# ML estimates for real and hypothetical materials

With ML-r²SCAN+rVV10 with HSE06 band edges, we obtain for Mo5Si3 (100) on a Ba3P4 (010) substrate (remark: this method failed a lab check) a barrier height ΦBn of 0.33 eV.